Task: estimate the ML-r2SCAN result for half-Heusler NiTiSb.
Answer: vibrational free energy (100 K) 28.2 meV/atom

Task: estimate the ML-r2SCAN result for ZrHf₂Ra₃C₃N₁₄ (space group C2/m, monoclinic).
Answer: vibrational free energy (100 K) 85.8 meV/atom